ML estimates for materials that may not exist.

Within ML-r2SCAN+rVV10, CuGe2 (Fddd) is found to have a ΔHf of 0.19 eV/atom.